# Approximate values from a learned model

crystal & symmetry & case & functional & remark & trap level Et − Ev (0/−1) [eV] \\
\hline
Rb3GePSe7 & P-1, triclinic & N dopant on a Se site & ML-r²SCAN+rVV10 with HSE06 band edges & further charges may be stable & 1.00 \\
Rb3NbTe4 & Pnma & As on Te's site & ML-HSE06 & further charges may be stable & 0.86 \\